A fitted model's guesses for possibly hypothetical materials (not simulated directly).

According to ML-r²SCAN+rVV10, Pb (001) deposited on FeSi-structured CoSi (110) (remark: this method failed a lab check) has a work of separation of 1.3 J m⁻².
At the ML-r²SCAN+rVV10 level, Rh (001) deposited on ζ-Fe2N-structured Mo₂C (101) (remark: this method failed a lab check) shows a work of separation of 4.8 J m⁻².
According to ML-r²SCAN+rVV10, Be (0001) deposited on La-terminated X1 oxyorthosilicate-structured La₂SiO₅ (010) (remark: this method failed a lab check) has a work of separation of 0.9 J m⁻².
At the ML-r²SCAN+rVV10 level, In(101) on LaScO3(010) (orthorhombic perovskite structure) (remark: this method failed a lab check) shows a work of separation of 1.2 J m⁻².
According to ML-r²SCAN+rVV10, Ir(111) on LiCl(110) (rock salt structure) (remark: this method failed a lab check) has a work of separation of 0.6 J m⁻².
According to ML-r²SCAN+rVV10, Hf (0001) deposited on Hf-terminated orthorhombic perovskite-structured SrHfO₃ (010) (remark: this method failed a lab check) has a work of separation of 2.0 J m⁻².
According to ML-r²SCAN+rVV10, Au(111) on NiSi(111) (MnP structure) (remark: this method failed a lab check) has a work of separation of 2.5 J m⁻².
According to ML-r²SCAN+rVV10, In (101) deposited on rock salt-structured NaF (001) (remark: this method failed a lab check) has a work of separation of 0.3 J m⁻².
At the ML-r²SCAN+rVV10 level, Ag (001) deposited on rutile-structured MgF₂ (101) (remark: this method failed a lab check) shows a work of separation of 0.5 J m⁻².
At the ML-r²SCAN+rVV10 level, CuAu (101) deposited on rutile-structured IrO₂ (101) (remark: this method failed a lab check) shows a work of separation of 1.9 J m⁻².
At the ML-r²SCAN+rVV10 level, CuPd (110) deposited on matlockite-structured BiOCl (001) (remark: this method failed a lab check) shows a work of separation of 0.6 J m⁻².
According to ML-r²SCAN+rVV10, Pb (001) deposited on rutile-structured ZnF₂ (110) (remark: this method failed a lab check) has a work of separation of 0.4 J m⁻².